{"formula": "amorphous 62.1TiO₂-27.6Ta₂O₅-10.3Al₂O₃ (mol%)", "xc": "ML-r2SCAN", "remark": "a learned potential made the glass", "dielectric constant κ (static)": 20.2}